Rough figures, taken from calculations and perturbed at random

approximate HSE06 run on wurtzite zinc(II) oxide, substitutional tin impurity at the zinc site complexed with a substitutional copper impurity at the zinc site finished: pair binding energy for Fermi level at the valence band maximum (positive means attraction) = -0.11 eV
approximate HSE06 run on monoclinic HfO2 (space group P21/c), In on Hf's site next to Sr on Hf's site (remark: the host may rearrange around In_Hf–Sr_Hf(-1)) finished: (1-/3-) defect level above the top of the valence band = 1.3 eV
approximate r²SCAN run on indium sesquioxide (space group Ia-3), vacancy-mediated hafnium diffusion on the indium sublattice, bixbyite, -2 charge state finished: migration barrier for 3D diffusion = 3.34 eV
approximate HSE06 run on HfZrO4 (space group Pc), La on Hf's site next to W on Hf's site, an ordered alloy finished: pair binding energy for (La_Hf–W_Hf)• from La_Hf′ + W_Hf•• (positive means attraction) = 0.2 eV
approximate r²SCAN run on tantalum monocarbide (space group Fm-3m), vacancy-mediated magnesium diffusion on the tantalum sublattice, rock-salt (remark: The lowest form has the vacancy as far from the guest as the definition allows, so they may repel, and be kept together only by the definition) finished: migration barrier for 3D diffusion = 5.26 eV
approximate HSE06 run on C-type scandium(III) oxide, substitutional zirconium impurity at the scandium site complexed with a substitutional magnesium impurity at the scandium site finished: pair binding energy for neutral defects (positive means attraction) = 5.19 eV
approximate HSE06 run on disilicon dinitride oxide (space group Cmc21), nitrogen monovacancy complexed with a substitutional carbon impurity at the nitrogen site (remark: C_N–v_N(0) can rearrange into a lower defect; C_N–v_N can rearrange into a lower defect; v_N can rearrange into a lower defect) finished: pair binding energy for (C_N–V_N)× from C_N′ + V_N• (positive means attraction) = 1.5 eV
approximate r²SCAN run on zirconium orthosilicate (space group I41/amd), migration of the phosphorus interstitial, zircon-type, -1 charge state finished: migration energy along [0 0 1] = 0.99 eV